These calculated values have been blurred a little, so none is exact

α-Al2O3, F occupying one O site and a single H interstitial on neighbouring sites by approximate HSE06 -> complex binding energy for total charge 0 0.89 eV
HfO2, +4 state of interstitial C, monoclinic by approximate r2SCAN -> migration barrier (along [0 0 1]) 0.13 eV